Machine-learning estimates, not calculations

Si2N2O(010) covered by SiO2(101) [I-42d] was studied in ML-predicted r2SCAN+rVV10, where its work of separation W_sep equals 2.9 J/m^2.
CoAl(110) covered by NbGa3(101) was studied in ML-predicted r2SCAN+rVV10, where its work of separation W_sep equals 3.4 J/m^2.
CeO2(110) covered by Fe4N(110) was studied in ML-predicted r2SCAN+rVV10 (remark: this method failed a lab check: work of separation), where its work of separation W_sep equals 3.2 J/m^2.
SrPd2(111) covered by Sm(0001) was studied in ML-predicted r2SCAN+rVV10, where its work of separation W_sep equals 2.1 J/m^2.
Within ML-predicted r2SCAN+rVV10, TbHg(110) covered by PtCoO2(0001) is found to have a work of separation W_sep of 5 J/m^2.
Within ML-predicted r2SCAN+rVV10, CsF(100) covered by LiNbO2(0001) is found to have a work of separation W_sep of 0.7 J/m^2.
MgF2(110) covered by BiSe2(100) was studied in ML-predicted r2SCAN+rVV10, where its work of separation W_sep equals 0.4 J/m^2.
Within ML-predicted r2SCAN+rVV10, Co2MnSn(111) covered by FePt(001) is found to have a work of separation W_sep of 5 J/m^2.
Ba2BiSbO6(01-12) covered by NiB(010) was studied in ML-predicted r2SCAN+rVV10 (remark: this method failed a lab check: work of separation), where its work of separation W_sep equals 0.7 J/m^2.
Within ML-predicted r2SCAN+rVV10, Fm-3m Co(110) on P6/mmm YSi2(10-11) is found to have a work of separation W_sep of 3.5 J/m^2.
PtGe2(110) covered by TiRu(110) was studied in ML-predicted r2SCAN+rVV10, where its work of separation W_sep equals 3.5 J/m^2.
Within ML-predicted r2SCAN+rVV10, Pm-3m VRh3(110) on Pnma Ir2Si(010) is found to have a work of separation W_sep of 4.9 J/m^2.
V(110) covered by ZrRu(111) was studied in ML-predicted r2SCAN+rVV10, where its work of separation W_sep equals 4.8 J/m^2.
BeSe(100) covered by Sb2S3(100) was studied in ML-predicted r2SCAN+rVV10, where its work of separation W_sep equals 0.4 J/m^2.
Within ML-predicted r2SCAN+rVV10, cubic HfO2(111) covered by PrH2(111) (remark: this method failed a lab check: work of separation) is found to have a work of separation W_sep of 1.2 J/m^2.
R-3m CuCrO2(1-102) on P-4m2 InGaSb2(100) [zincblende (110)] was studied in ML-predicted r2SCAN+rVV10, where its work of separation W_sep equals 0.6 J/m^2.